Values estimated by a neural network for possibly hypothetical materials (not first-principles results):

amorphous HfTiAlSiOx (Hf:Ti:Al:Si = 51:20:16:13); ML-r2SCAN with HSE06's shift (remark: a learned potential made the glass; this method failed a lab check); predicted Eg (Tauc) 4.36 eV
amorphous Ge51Si17Te32; ML-r2SCAN with HSE06's shift (remark: a learned potential made the glass; this method failed a lab check); predicted Eg (Tauc) 0.53 eV
amorphous ZrYOx (Zr:Y = 54:46); ML-r2SCAN with HSE06's shift (remark: a learned potential made the glass; this method failed a lab check); predicted Eg (Tauc) 5.23 eV
amorphous TiHfAlOx (Ti:Hf:Al = 46:46:8); ML-r2SCAN with HSE06's shift (remark: a learned potential made the glass; this method failed a lab check); predicted Eg (Tauc) 4.21 eV
amorphous Si64Ca29Al7 oxide; ML-r2SCAN with HSE06's shift (remark: a learned potential made the glass; this method failed a lab check); predicted Eg (Tauc) 6.61 eV
amorphous AlHfTiOx (Al:Hf:Ti = 69:23:8); ML-r2SCAN with HSE06's shift (remark: a learned potential made the glass; this method failed a lab check); predicted Eg (Tauc) 4.38 eV
amorphous Hf-Al-Mg-O-N (cation ratio Hf:Al:Mg = 63:19:18, N/(N+O) = 0.28); ML-r2SCAN with HSE06's shift (remark: a learned potential made the glass; this method failed a lab check); predicted Eg (Tauc) 3.91 eV
amorphous TeAlOx (Te:Al = 60:40); ML-r2SCAN with HSE06's shift (remark: a learned potential made the glass; this method failed a lab check); predicted Eg (Tauc) 3.83 eV
amorphous Si-Mg-B-O-N (cation ratio Si:Mg:B = 61:30:9, N/(N+O) = 0.23); ML-r2SCAN with HSE06's shift (remark: a learned potential made the glass; this method failed a lab check); predicted Eg (Tauc) 5.58 eV
amorphous BTeOx (B:Te = 51:49); ML-r2SCAN with HSE06's shift (remark: a learned potential made the glass; this method failed a lab check); predicted Eg (Tauc) 3.82 eV
amorphous Al58Hf42 oxide; ML-r2SCAN with HSE06's shift (remark: a learned potential made the glass; this method failed a lab check); predicted Eg (Tauc) 5.80 eV
amorphous Ga–As–Se (18 at.% Ga, 34 at.% As and 48 at.% Se); ML-r2SCAN with HSE06's shift (remark: a learned potential made the glass; this method failed a lab check); predicted Eg (Tauc) 1.36 eV